Estimates, from a fitted model

# ML-estimated rigidity [GPa]; ML-estimated thermal conductivity [W/(cm K)]; ML-estimated formation enthalpy [eV atom⁻¹]
Sn0.7Ge0.3Se = 17.4, 0.0088, -0.42
CsCuF3 = 16.4, 0.0128, -2.37
AlONb = 106, 0.104, -1.75
Sr2CdSb2 = 21.4, 0.0097, -0.90
yttrium dichloride (YCl2) = 14.9, 0.0390, -2.30
ZrMoFe0.9Co0.1 [P63/mmc, no. 194] = 58, 0.107, -0.19
Ba2TeMoO6 = 29.0, 0.0137, -2.40
ScPH3CO7 [P-1, no. 2] = 23.9, 0.0243, -2.09